These calculated values have been blurred a little, so none is exact

monoclinic hafnia, Lu–Sr complex (Lu_Hf–Sr_Hf) by approximate HSE06 → pairing energy (energy cost of separating the pair) for Lu_Hf^- + Sr_Hf^2- → (Lu_Hf-Sr_Hf)^3- -0.47 eV
4H-silicon carbide, Sc–O complex (Sc_Si–O_i) by approximate HSE06 → pairing energy (energy cost of separating the pair) for Sc_Si^0 + O_i^0 → (Sc_Si-O_i)^0 1.75 eV